Estimates from a network trained on simulations

When platinum containing dissolved magnesium at 400 kelvin is calculated with ML-r²SCAN, the free energy change per solute atom on segregation from the bulk to grain boundaries is 0.0 eV.
When nickel containing dissolved gold at 550 kelvin is calculated with ML-r²SCAN, the free energy change per solute atom on segregation from the bulk to grain boundaries is -0.6 eV.
We ran ML-r²SCAN on aluminum containing dissolved manganese at 400 kelvin and found that its free energy change per solute atom on segregation from the bulk to grain boundaries is -0.1 eV.
When tungsten containing dissolved aluminum at 600 kelvin is calculated with ML-r²SCAN, the free energy change per solute atom on segregation from the bulk to grain boundaries is -0.6 eV.
When silver containing dissolved zirconium at 600 kelvin is calculated with ML-r²SCAN, the free energy change per solute atom on segregation from the bulk to grain boundaries is -0.1 eV.
We ran ML-r²SCAN on Ge in Cu at 550 K and found that its free energy change per solute atom on segregation from the bulk to grain boundaries is -0.4 eV.
When silver containing dissolved iron at 600 kelvin is calculated with ML-r²SCAN, the free energy change per solute atom on segregation from the bulk to grain boundaries is -0.1 eV.
When titanium containing dissolved thallium at 700 kelvin is calculated with ML-r²SCAN, the free energy change per solute atom on segregation from the bulk to grain boundaries is -0.3 eV.
When Zr in Ta at 600 K is calculated with ML-r²SCAN, the free energy change per solute atom on segregation from the bulk to grain boundaries is -0.5 eV.
When silver containing dissolved chlorine at 800 kelvin is calculated with ML-r²SCAN, the free energy change per solute atom on segregation from the bulk to grain boundaries is -0.5 eV.
We ran ML-r²SCAN on Be dissolved in Co (hcp) at 550 K and found that its free energy change per solute atom on segregation from the bulk to grain boundaries is -0.3 eV.
We ran ML-r²SCAN on platinum containing dissolved carbon at 400 kelvin and found that its free energy change per solute atom on segregation from the bulk to grain boundaries is -0.4 eV.
When nickel containing dissolved silicon at 600 kelvin is calculated with ML-r²SCAN, the free energy change per solute atom on segregation from the bulk to grain boundaries is -0.4 eV.
We ran ML-r²SCAN on rhodium containing dissolved strontium at 600 kelvin and found that its free energy change per solute atom on segregation from the bulk to grain boundaries is -1.8 eV.
When platinum containing dissolved indium at 700 kelvin is calculated with ML-r²SCAN, the free energy change per solute atom on segregation from the bulk to grain boundaries is -0.2 eV.
When copper containing dissolved titanium at 400 kelvin is calculated with ML-r²SCAN, the free energy change per solute atom on segregation from the bulk to grain boundaries is -0.5 eV.
We ran ML-r²SCAN on tungsten containing dissolved oxygen at 500 kelvin and found that its free energy change per solute atom on segregation from the bulk to grain boundaries is -3.2 eV.
When tungsten containing dissolved hydrogen at 700 kelvin is calculated with ML-r²SCAN, the free energy change per solute atom on segregation from the bulk to grain boundaries is -1.4 eV.
We ran ML-r²SCAN on molybdenum containing dissolved zinc at 800 kelvin and found that its free energy change per solute atom on segregation from the bulk to grain boundaries is -0.5 eV.
We ran ML-r²SCAN on Al in Rh at 400 K and found that its free energy change per solute atom on segregation from the bulk to grain boundaries is -0.2 eV.
We ran ML-r²SCAN on Au in Al at 450 K and found that its free energy change per solute atom on segregation from the bulk to grain boundaries is -0.5 eV.
When copper containing dissolved sulfur at 750 kelvin is calculated with ML-r²SCAN, the free energy change per solute atom on segregation from the bulk to grain boundaries is -0.9 eV.
When Zr in Al at 400 K is calculated with ML-r²SCAN, the free energy change per solute atom on segregation from the bulk to grain boundaries is -0.5 eV.
When tantalum containing dissolved thallium at 550 kelvin is calculated with ML-r²SCAN, the free energy change per solute atom on segregation from the bulk to grain boundaries is -0.5 eV.